Predictions of a model fitted to DFT for real and hypothetical materials.

ML-r²SCAN run on SrZn2Ag3 [P4/mmm, No. 123] finished: √⟨v_F²⟩ = 9 ×10⁵ m/s
ML-r²SCAN run on FeAl2Ge [Immm, No. 71] finished: √⟨v_F²⟩ = 4.6 ×10⁵ m/s
ML-r²SCAN run on La5Cu4P4O4Cl2 [I4/mmm, No. 139] finished: √⟨v_F²⟩ = 4.4 ×10⁵ m/s
ML-r²SCAN run on Ca2Pd3CuSb4 [P-4m2, No. 115] finished: √⟨v_F²⟩ = 6.4 ×10⁵ m/s